Estimated by a model fitted to DFT

Compound & Theory & Remark & Work of separation W_sep [J m-2] \\
\hline
Pnma PtGe(101) on Pnma Pd3B(001) & estimated r²SCAN+rVV10 & - & 2.64 \\
PbTi₃O₇(100) covered by Bi₂GeTe₄(0001) & estimated r²SCAN+rVV10 & - & 0.28 \\
RbLuO₂(0001) covered by LuMg(110) & estimated r²SCAN+rVV10 & this method failed a lab check: work of separation & 0.28 \\
Rh(100) covered by V₃B₂(201) & estimated r²SCAN+rVV10 & - & 5.88 \\
Pm-3m TiTc(110) on P4/mmm SrNb4O6(001) & estimated r²SCAN+rVV10 & - & 1.84 \\
HfIr₃(111) covered by NbTe₄(111) & estimated r²SCAN+rVV10 & - & 2.51 \\
SrTiO₃(100) covered by TiAl(110) & estimated r²SCAN+rVV10 & this method failed a lab check: work of separation & 2.38 \\
CuInS₂(101) covered by PtAl(110) & estimated r²SCAN+rVV10 & this method failed a lab check: work of separation & 1.56 \\